Wherever a method is named below, the value is a machine-learned estimate of what it would give, not a calculation or measurement. Some random noise has been added.

Note that the surrogate HSE06 binding energy (separated minus paired, all defects neutral) for a vacant Zn site in ZnSe (F-43m) after capturing an extra Mn atom between lattice sites is 4.79 eV.
Density functional theory with surrogate r2SCAN puts the interfacial segregation energy for W on Si(001) with the Mo_i defect at the interface (remark: an idealized interface) at about -2.3 eV.
For the Y5Ge3/Si(111) interface with one H atom in an interstitial position (remark: an idealized interface), we find the surrogate r2SCAN interfacial segregation energy to be -1.34 eV.
Our surrogate r2SCAN estimate of the solute segregation energy (energy with the dopant at its preferred interface site less that with it in the semiconductor) for substitutional N on the Si site at the TaSi2/SiGe(110) interface (remark: an idealized interface) is -2.2 eV.
For reference, the surrogate HSE06 interstitial-to-cluster binding energy for the defect in Ge made by adding an interstitial Fe atom to a dopant-vacancy complex of composition SV (remark: all defects neutral) is 3.49 eV.
Question: For germanium with substitutional Li sitting right next to a substitutional Hf atom (remark: all defects neutral), what is the defect-pair binding energy in surrogate HSE06? Answer: about 1.9 eV.
Method: surrogate HSE06; property: pairwise binding energy; structure: one W atom in an interstitial position and Cl on the O sublattice in adjacent positions in the bixbyite Sc2O3 lattice (remark: all defects neutral); value: -0.82 eV.
Within the surrogate r2SCAN+rVV10 approximation, the impurity-modified work of separation for Ag(111) bonded to RuO2(110) (rutile structure) with Cl at an areal density of 5.1 nm^-2 in between (remark: this method has passed no lab check, and failed one on pairs that react) takes the value about 0.7 J/m2.
Property: relaxed interfacial work of separation; system: the Ag(111)/rutile-type OsO2(101) boundary decorated with an amount of Cr equivalent to 1/2 ML (remark: this method has passed no lab check, and failed one on pairs that react); surrogate r2SCAN+rVV10 value: about 1.8 J/m2.
The predicted interstitial trapping energy for the W interstitial bound to a vacancy with four Se on neighbouring lattice sites in Si (Fd-3m) (remark: all defects neutral), using surrogate HSE06, is 0.3 eV.
Applied to an interface between Y3Si5 and Ge(001) containing a substitutional Bi atom (remark: an idealized interface), surrogate r2SCAN gives the interfacial dopant segregation energy as about -1.22 eV.
In the case of the first-neighbour pair formed by the W interstitial and the N-on-Ge substitution in germanium, the pair stabilization energy (energy saved by combining two neutral defects into a neutral complex) from surrogate HSE06 is about 3.2 eV.
Density functional theory with surrogate HSE06 puts the neutral binding energy (referenced to the two isolated neutral defects, positive if pairing is favoured) for an extra Ni atom between lattice sites as a nearest neighbour of one H atom in an interstitial position in rutile SnO2 at 0.59 eV.
With the surrogate r2SCAN+rVV10 functional, the impurity-modified work of separation for the Mg(0001)/W-ended CuAl2-type W2B(001) interface after the addition of F at a coverage of 2/3 ML (remark: this method has passed no lab check, and failed one on pairs that react) works out to 2.42 J/m2.
We report the surrogate HSE06 neutral-interstitial binding energy for one Li atom in an interstitial position held at a cluster of three Zn substituted next to a vacancy in silicon as 1.4 eV.
For the relaxed work of separation (cost per unit area of detaching the film, with the impurity on the more favourable face) for BaWO4(001) (scheelite structure) covered first with S at 2/3 monolayer coverage and then with Au(111) (remark: not checked against measurements), the surrogate r2SCAN value is 0.1 J/m2.
The surrogate HSE06 value of the interstitial trapping energy for the complex formed when an interstitial Al atom joins the As4V cluster in Ge (remark: all defects neutral) is about 3.6 eV.
Our surrogate r2SCAN+rVV10 estimate of the relaxed work of separation (impurity left on the energetically preferred surface) for the interface between Zn(0001) and NbB(111) (CrB structure) containing a sheet density of 7.3e14 S atoms per cm² (remark: this method has passed no lab check, and failed one on pairs that react) is 0.78 J/m².
